Estimates for ideal, clean interfaces

formula & functional & remark & result \\
\hline
cubic HfIr$_3$(100) covered by orthorhombic LaRh(010) & ML-predicted r2SCAN+rVV10 & - & work of separation per unit area 3.99 J/m² \\
cubic RbCl(110) covered by tetragonal CaCrO$_4$(100) & ML-predicted r2SCAN+rVV10 & - & work of separation per unit area 0.55 J/m² \\
cubic C(111) covered by tetragonal Ba$_3$In$_2$O$_6$(001) & ML-predicted r2SCAN+rVV10 & - & work of separation per unit area 1.18 J/m² \\
Pb(111) in contact with Sc$_2$Si$_2$O$_7$(110) & ML-predicted r2SCAN+rVV10 & this method failed a lab check: a work of adhesion's change between two substrates & interface separation energy 0.36 J/m² \\
cubic PrMg(100) covered by cubic Pt(110) & ML-predicted r2SCAN+rVV10 & - & work of separation per unit area 4.93 J/m² \\
tetragonal V$_8$N(100) covered by hexagonal Be(0001) & ML-predicted r2SCAN+rVV10 & - & work of separation per unit area 4.57 J/m² \\
P63/mmc Dy(0001) on P63/mmc MoTe2(0001) & ML-predicted r2SCAN+rVV10 & this method failed a lab check: work of separation & work of separation per unit area 1.66 J/m² \\
P42/mnm GeO2(100) on F-43m ZnS(100) & ML-predicted r2SCAN+rVV10 & - & work of separation per unit area 0.49 J/m² \\
I4/mmm TiH2(101) on Im-3m Ta(110) & ML-predicted r2SCAN+rVV10 & - & work of separation per unit area 3.92 J/m² \\
Pnma IrSi(010) on P63mc AlN(0001)A & ML-predicted r2SCAN+rVV10 & this method failed a lab check: work of separation & work of separation per unit area 2.97 J/m² \\
hexagonal LiPd(10-10) covered by hexagonal Cr$_2$AlC(0001) & ML-predicted r2SCAN+rVV10 & - & work of separation per unit area 4.09 J/m² \\
rhombohedral MgPdF$_6$(01-12) covered by hexagonal Tl(10-10) & ML-predicted r2SCAN+rVV10 & this method failed a lab check: work of separation & work of separation per unit area 2.71 J/m² \\
cubic Si(111) covered by cubic PtIn$_2$(111) & ML-predicted r2SCAN+rVV10 & this method failed a lab check: work of separation & work of separation per unit area 2.07 J/m² \\
tetragonal BaMoO$_4$(001) covered by cubic Ba$_2$MgWO$_6$(100) & ML-predicted r2SCAN+rVV10 & - & work of separation per unit area 1.09 J/m² \\
hexagonal Zr$_5$Ge$_3$(10-10) covered by cubic MgPd(110) & ML-predicted r2SCAN+rVV10 & - & work of separation per unit area 2.99 J/m² \\
hexagonal CuI(10-10) covered by trigonal PtTe$_2$(0001) & ML-predicted r2SCAN+rVV10 & this method failed a lab check: work of separation & work of separation per unit area 0.46 J/m² \\